Estimates, from a fitted model

For each compound: ML-estimated ΔH_f [eV/atom]; ML-estimated bulk modulus K [gigapascals]
Zn3N1.25O0.7 -0.52 135
GdCo0.99Ni0.01O2.968 -2.59 179
LuCo2Ge -0.57 153
LiBrO3 -0.74 30.4
LaCo3ClO4 -1.98 92
YTi -0.04 60
PH5 0.05 3.63
BaMnAl2Te5 -0.93 26.6